Predictions of a model fitted to DFT for materials that may not exist (not first-principles results):

crystal, theory, remark, density [g/cm³]
"amorphous antimony-tellurium-selenium (18 at.% Sb, 30 at.% Te and 52 at.% Se)", ML-r²SCAN+rVV10, a learned potential made the glass, 5.24